Formula; Symmetry; Functional; Largest on-site spin moment (sphere-integrated) [Bohr magnetons]
Ta4Cr2Ga3O3; C2/c, #15; ML-DFT-r2SCAN; 2.42
Mn3RhZn4; Pmmm, #47; ML-DFT-r2SCAN; 3.81
NiNb2Te2O10; R32, #155; ML-r2SCAN+U; 1.73
Co2TiS3; P2_1/m, #11; ML-r2SCAN+rVV10; 1.70
La21Mn8Ca7N12; Fm-3m, #225; ML-DFT-r2SCAN; 3.19
MgMn2(SO4)2F2; P-1; ML-r2SCAN+U; 4.23
YFeAsO6; P-1, #2; ML-r2SCAN+U; 3.59
KRuCl6; R-3m, #166; ML-r2SCAN+rVV10; 1.71